Formula	Functional	Unrelaxed work of separation [J/m²]
As(0001)/monolayer WS₂ contact	ML-r²SCAN+rVV10	0.27